SrMgP2O7 [P-1], at 300 K | ML-r²SCAN | median τ of heat-carrying phonons: 3.40 ps
Ir2VTaGe2 [C2, no. 5], T/K = 300 | ML-r²SCAN | median τ of heat-carrying phonons: 35.5 ps
ThHTeI [R3m, no. 160], T/K = 300 | ML-r2SCAN+rVV10 | median τ of heat-carrying phonons: 28.8 ps
AlZn16S16 [P-43m], at 300 K | ML-r2SCAN+rVV10 | median τ of heat-carrying phonons: 81 ps
W3Ca2O8 [P63mc, no. 186], T/K = 300 | ML-r2SCAN+U | median τ of heat-carrying phonons: 18.0 ps
Bi2Ba4S7 [P63mc, no. 186], T/K = 300 | ML-r2SCAN+rVV10 | median τ of heat-carrying phonons: 8.1 ps
HfNaRbO3 [P21/c, no. 14], T/K = 300 | ML-r²SCAN | median τ of heat-carrying phonons: 7.0 ps
Ba6Al2O10 [I4/m, no. 87], T/K = 300 | ML-r²SCAN | median τ of heat-carrying phonons: 3.42 ps
orthorhombic perovskite VScO3, T/K = 300 | ML-r2SCAN+U | median τ of heat-carrying phonons: 3.35 ps
Cu2CoO6 [C2/m, no. 12], T/K = 300 | ML-r2SCAN+U+rVV10 | median τ of heat-carrying phonons: 12.5 ps
Bi2PrO4Cl [P4/mmm, no. 123], T/K = 300 | ML-r²SCAN | median τ of heat-carrying phonons: 10.1 ps
NiSiF6 [R-3, no. 148], T/K = 300 | ML-r2SCAN+U | median τ of heat-carrying phonons: 8.7 ps
Al2SrBa2P4 [C2/m, no. 12], T/K = 300 | ML-r2SCAN+rVV10 | median τ of heat-carrying phonons: 13.6 ps
NpRuAgF6 [P-31c, no. 163], T/K = 300 | ML-r²SCAN | median τ of heat-carrying phonons: 4.8 ps
ZnGa2SnS7 [R-3m], at 300 K | ML-r2SCAN+rVV10 | median τ of heat-carrying phonons: 11.1 ps
TlNa2Br4F3 [Pna21, no. 33], T/K = 300 | ML-r²SCAN | median τ of heat-carrying phonons: 3.93 ps
LiK3As2O7 [C2221, no. 20], T/K = 300 | ML-r²SCAN | median τ of heat-carrying phonons: 1.53 ps
CaCoB2O6 [R-3, no. 148], T/K = 300 | ML-r²SCAN | median τ of heat-carrying phonons: 7.3 ps
Sc3LaSi4Te12 [P-31m, no. 162], T/K = 300 | ML-r2SCAN+rVV10 | median τ of heat-carrying phonons: 23.3 ps
Rb2TiI6O18 [R-3, no. 148], T/K = 300 | ML-r²SCAN | median τ of heat-carrying phonons: 6.1 ps
Ta4Li3O12 [P1, no. 1], T/K = 300 | ML-r²SCAN | median τ of heat-carrying phonons: 6.9 ps
NaAlW2O8 [C2/c], at 300 K | ML-r²SCAN | median τ of heat-carrying phonons: 3.45 ps
ScNa5O4 [Pmmn, no. 59], T/K = 300 | ML-r²SCAN | median τ of heat-carrying phonons: 5.8 ps
BeZnS2 [I-42d, no. 122], T/K = 300 | ML-r²SCAN | median τ of heat-carrying phonons: 69 ps